Surrogate-model predictions

2H-AlN, C-S pair (C(i)–S(N)) | surrogate hybrid DFT (HSE06) | binding energy of the complex (> 0 is attractive) for (S(N)–C(i))⁵⁺ from S(N)⁺ + C(i)⁴⁺: -2.18 eV
BN in F-43m, C on B's site next to interstitial Cl | ML-hybrid DFT (HSE06) | binding energy of the complex (> 0 is attractive) for (C(B)–Cl(i))⁰ from C(B)⁺ + Cl(i)⁻: 2.13 eV
orthorhombic Si2N2O in No. 36, Sr-La pair (Sr(Si)–La(Si)) | ML-hybrid DFT (HSE06) | binding energy of the complex (> 0 is attractive) for (La(Si)–Sr(Si))³⁻ from La(Si)⁻ + Sr(Si)²⁻: -0.77 eV
diamond cubic Si, Ni-Co pair (Ni(i)–Co(i)) | ML-predicted hybrid DFT (HSE06) | binding energy of the complex (> 0 is attractive) for (Co(i)–Ni(i))⁺ from Co(i)⁺ + Ni(i)⁰: 0.11 eV
cubic copper oxide Cu2O in No. 224, Mn-Co pair (Mn(i)–Co(i)) | ML-predicted hybrid DFT (HSE06) | binding energy of the complex (> 0 is attractive) for Fermi energy at mid-gap: 0.26 eV
cubic Y2O3 in Ia-3, Ga on O's site next to Se on O's site | surrogate hybrid DFT (HSE06) | binding energy of the complex (> 0 is attractive) for (Ga(O)–Se(O))⁺ from Ga(O)⁺ + Se(O)⁰: 1.17 eV
HfZrO4 in Pc, La on Zr's site next to Li on Zr's site, an ordered alloy | ML-hybrid DFT (HSE06) | binding energy of the complex (> 0 is attractive) for neutral defects: 1.36 eV
cubic Sc2O3, Mg-C pair (Mg(Sc)–C(O)) | ML-predicted hybrid DFT (HSE06) | binding energy of the complex (> 0 is attractive) for (C(O)–Mg(Sc))⁰ from C(O)⁺ + Mg(Sc)⁻: 0.69 eV
4H-SiC in No. 186, O-Ga pair (O(C)–Ga(C)) | ML-hybrid DFT (HSE06) | binding energy of the complex (> 0 is attractive) for (Ga(C)–O(C))⁻ from Ga(C)⁻ + O(C)⁰: 0.98 eV
monoclinic ZrO2, Sc-O pair (Sc(Zr)–O(Zr)) | ML-hybrid DFT (HSE06) | binding energy of the complex (> 0 is attractive) for Fermi energy at the conduction band edge: -0.39 eV
A-La2O3, Cl-C pair (Cl(O)–C(La)) | ML-predicted hybrid DFT (HSE06) | binding energy of the complex (> 0 is attractive) for Fermi energy at mid-gap: 1.29 eV
θ-Al2O3 in No. 12, H-Fe pair (H(i)–Fe(Al)) | ML-estimated hybrid DFT (HSE06) | binding energy of the complex (> 0 is attractive) for neutral defects: 2.72 eV